These calculated values have been blurred a little, so none is exact

Si atom at an interstitial site in the 0 charge state in Al2O3 (space group C2/m) (θ-phase) was studied in approximate r2SCAN, where its energy barrier for diffusion (excluding formation) (along [0 1 0]) equals 0.03 eV.
A nearest-neighbor pair of a hydrogen atom at an interstitial site and a vacant oxygen site in polar orthorhombic HfO2 was studied in approximate HSE06, where its binding energy associated with v_O(+2) + H_i(+1) → v_O–H_i(+3) equals -0.6 eV.
The nearest-neighbour configuration of one Al atom in place of a host Ga atom and interstitial H in hexagonal GaN was studied in approximate HSE06, where its neutral-state association energy equals 0.24 eV.
The H interstitial, q = +1 in SnO2 (space group P42/mnm) (rutile) was studied in approximate r2SCAN, where its rate-limiting migration barrier (along [0 0 1]) equals 0.73 eV.